Estimates for ideal, clean interfaces

## orthorhombic Cu₂GeTe₃(101) on a trigonal CaMg₂N₂(0001) substrate
estimated r2SCAN+rVV10 results
remark: this method failed a lab check: work of separation
interfacial work of separation: 0.9 J/m^2

## tetragonal CdAs₂(100) on a trigonal Ac₂O₃(0001) substrate
estimated r2SCAN+rVV10 results
interfacial work of separation: 0.8 J/m^2

## P6/mmm NbAu2(10-10) on Im-3m Cr(110)
estimated r2SCAN+rVV10 results
interfacial work of separation: 4.3 J/m^2

## fcc Ni(111) on a hexagonal GaN(0001)A substrate
estimated r2SCAN+rVV10 results
remark: this method failed a lab check: work of separation
interfacial work of separation: 3.4 J/m^2

## orthorhombic RuP₂(010) on a hexagonal CdSe(0001)A substrate
estimated r2SCAN+rVV10 results
interfacial work of separation: 1 J/m^2

## rhombohedral Ti₂O₃(112̄0) on a hexagonal Ti(0001) substrate
estimated r2SCAN+rVV10 results
interfacial work of separation: 3.5 J/m^2

## TiN(001) on RuO2(100) (rutile structure)
estimated r2SCAN+rVV10 results
remark: this method has passed no lab check, and failed one on pairs that react
interfacial work of separation: 2.6 J/m^2

## fcc Au(110) on a bcc Li(100) substrate
estimated r2SCAN+rVV10 results
interfacial work of separation: 2.9 J/m^2